# Machine-learning estimates for real and hypothetical materials

ML-RPBE run on Zn2Ga6Sn(131) slab (space group C2/m) finished: ΔE_OH* (RPBE) = -0.01 eV
ML-RPBE run on MnCd2Ga6Sb5Se9 (space group R-3c), (01-12) surface finished: RPBE adsorption energy of C = 4.15 eV
ML-RPBE run on RaFe2Al9 (space group P6/mmm), (0001) surface finished: ΔE_CO* (RPBE) = -1.11 eV
ML-RPBE run on ordered BeTe0.5Se0.5(112) slab (space group P-4m2) finished: RPBE adsorption energy of H = 1.37 eV
ML-RPBE run on SnV4Te8(113) slab (space group P4_2/nnm) finished: RPBE adsorption energy of N = 0.39 eV
an ML model of the study of adsorption in HSE06 (starting from r2SCAN+rVV10's structures) run on CuGeSbTe (space group R3m), (0001) surface finished: HSE06-calculated sulfur adsorption energy ΔE_S = 0.40 eV
ML-RPBE run on Cr3GeN (space group Cmcm), (010) surface finished: RPBE adsorption energy of H = -0.25 eV
an ML model of the study of adsorption in HSE06+D4 (starting from r2SCAN+rVV10's structures) run on RbLuMgS3(011) slab (space group Cmcm) finished: HSE06+D4 adsorption energy of sulfur = 0.12 eV
ML-BEEF-vdW, on RPBE's structures run on PdAs3(211) slab (space group Im-3) finished: E_ads(H) from BEEF-vdW = -0.02 eV
ML-RPBE run on Ni8Al2As(010) slab (space group Cmmm) finished: RPBE adsorption energy of C = 2.41 eV
ML-r2SCAN run on Rh2Co3Ge(010) slab (space group Cmmm) finished: r²SCAN adsorption energy of O = 0.28 eV
an ML model of the study of adsorption in HSE06 (starting from r2SCAN's structures) run on TiNbN2(110) slab (space group C2/m) finished: HSE06-calculated hydrogen adsorption energy ΔE_H = -0.58 eV
ML-RPBE run on CrFe3Ir4(110) slab (space group I4/mmm) finished: RPBE adsorption energy of C = 1.52 eV
ML-RPBE run on MgMo3(112) slab (space group Immm) finished: ΔE_CO* (RPBE) = -1.78 eV
ML-BEEF-vdW, on RPBE's structures run on ordered Ta0.125Nb0.875P2(100) slab (space group Pmc2_1) finished: E_ads of OH (BEEF-vdW) = -0.89 eV
ML-BEEF-vdW, on RPBE's structures run on LaFe6Ga6(10-2) slab (space group P2_1/c) finished: E_ads(H) from BEEF-vdW = -0.62 eV